These calculated values have been blurred a little, so none is exact

[approximate HSE06] cubic In2O3, C_O-W_In pair (remark: C_O–W_In(+6) has rearranged away from the named sites; the host may rearrange around C_O–W_In(+6); C_O–W_In(+6) may not be converged; C_O–W_In(+5) has rearranged away from the named sites; the host may rearrange around C_O–W_In(+5); C_O–W_In(+5) may not be converged; a level of C_O–W_In may be missing): position of the +6/+5 level above the VBM = 1.24 eV
[approximate HSE06] cubic Sc2O3 (space group Ia-3), Si atom occupying a Sc site paired with Si on the Sc site: transition level above valence band (+2/0) = 4.92 eV